Surrogate-model predictions

| Formula | Symmetry | System | Functional | Result |
|---|---|---|---|---|
| BeO | P63mc | interstitial tantalum diffusion, wurtzite, charge +2 | ML-r2SCAN | migration enthalpy 1.76 eV |
| rutile TiO2 | - | Se in interstitial configuration in charge state +6 | ML-r2SCAN | rate-limiting migration barrier 1.14 eV |
| La2O3 | P-3m1 | Co on interstitial sites with charge +2, hexagonal | ML-estimated r2SCAN | energy barrier for diffusion (excluding formation) 0.95 eV |
| ZrSiO4 | - | +1 state of interstitial Sb atoms, zircon-type | ML-estimated r2SCAN | energy barrier for diffusion (excluding formation) 0.51 eV |
| rock-salt MgO | - | As_O–V_O pair [-1] | estimated r2SCAN | energy barrier for diffusion (excluding formation) 4.71 eV |
| AlN | P63mc | interstitial As carrying total charge +1, wurtzite | ML-estimated HSE06 | migration barrier 1.22 eV |
| GaAs | - | interstitial Si with charge -2, zinc-blende | ML-predicted HSE06 | kinetic barrier to long-range diffusion 0.94 eV |
| SiC | P63mc | Zr hopping via vacancies, 4H, on Si's site, paired with a vacancy of Si, charge -2 | surrogate r2SCAN | migration enthalpy 3.72 eV |